However they are worded, all statements below give machine-learned estimates of the named method's results, not calculations or measurements. Some random noise has been added.

For lead(001) on tantalum disilicide (11$\bar{2}$1) with boron at 4.3 atoms per nm² where the two meet (remark: this method has passed no lab check, and failed one on pairs that react), the relaxed separation energy per unit area expected from ML-estimated r2SCAN+rVV10 is 1.24 J m⁻².
System: cobalt(0001) in contact with quartz-structured silica(0001) across an interface containing sulfur at a dose of 1.1e15 cm^-2 (remark: not checked against measurements); functional: ML-estimated DFT-r2SCAN; relaxed separation work: about 0.0 J m⁻².
For the cadmium(0001)/barium tungstate (001) interface with zirconium at 1/4 monolayer coverage (remark: this method failed a lab check: a work of adhesion's change between two substrates), ML-estimated r2SCAN+rVV10 gives the work of separation (relaxed separated slabs minus the joined interface, per unit area, with the impurity on its preferred side) as 0.86 J m⁻².
Question: For a single zinc atom replacing Si in the interfacial region of ScNiGa$_2$/silicon(100) (remark: an idealized interface), what is the segregation energy per atom (most stable interface position minus a position inside the semiconductor) in ML-estimated DFT-r2SCAN? Answer: -1.82 eV.
ML-estimated r2SCAN+rVV10 | copper(111) deposited over 12.8 boron atoms per square nanometre on ruthenium dioxide (110) (remark: this method has passed no lab check, and failed one on pairs that react) | work of adhesion (energy per area to part the interface into relaxed surfaces, leaving the impurity where the energy is lower) | 2.33 J m⁻²
Density functional theory with ML-estimated DFT-HSE06 puts the binding energy (positive if they attract) (between neutral defects) for Na on Si's site next to interstitial Pd in zinc-blende SiGe (F-43m, an ordered alloy) at about 2.31 eV.
ML-estimated DFT-HSE06 | the Va$_\text{Zr}$–Cu$_\text{i}$ complex in HfZrO$_{4}$ (Pc, ordered alloy phase) | association energy (> 0 is attractive) for neutral pair from neutral constituents | 7.6 eV
The ML-estimated DFT-r2SCAN functional places the segregation energy (energy change on moving the dopant from inside the semiconductor to its most stable interface site) for an interface between silica and SiGe$_3$(001) containing a substitutional phosphorus atom (remark: an idealized interface; a learned potential made the glass) at -0.6 eV.
Density functional theory with ML-estimated DFT-r2SCAN puts the interface segregation energy (lowest-energy interface site minus semiconductor bulk site) for a single nitrogen atom replacing Si placed at the HfMo$_2$-on-SiGe(100) interface (remark: an idealized interface) at -2.4 eV.
Here the relaxed work of separation (impurity left on the energetically preferred surface) for tin(100) in contact with Si-terminated titanium silicon carbide (0001) across an interface containing an amount of fluorine equivalent to 0.60 ML (remark: not checked against measurements) is given by ML-estimated DFT-r2SCAN as 0.55 J m⁻².
ML-estimated DFT-r2SCAN puts the relaxed work of separation (impurity left on the energetically preferred surface) for an overlayer of ruthenium(0001) on barium sulfate (100) with fluorine at 10.4 atoms per nm² at the buried interface (remark: not checked against measurements) at 0.7 J m⁻².
Applied to scandium at an interstitial site in the interfacial region of silica/silicon(100) (remark: an idealized interface; a learned potential made the glass), ML-estimated DFT-r2SCAN gives the segregation energy as -2.2 eV.
For the work of separation for a layer of lanthanum(111) on a substrate of titanium nitride (001) with 4.5e14 phosphorus atoms per square centimetre sandwiched between them (remark: not checked against measurements), the ML-estimated DFT-r2SCAN value is about 0.7 J m⁻².
Method: ML-estimated DFT-r2SCAN; property: interfacial work of separation (both surfaces relaxed, impurity retained by the one that binds it more strongly); structure: niobium(110) deposited over fluorine at 7.5 atoms per nm² on lithium fluoride (110) (remark: not checked against measurements); value: about 0.63 J m⁻².
